## Cu<sub>3</sub>Nb<sub>6</sub>O<sub>11</sub> [R-3m]
ML-r2SCAN meta-GGA results
plasma frequency: 1.23 eV

## melt-quenched amorphous P<sub>23</sub>Se<sub>77</sub> (at.%)
ML-r2SCAN meta-GGA results
remark: a learned potential made the glass
static dielectric constant: 9.8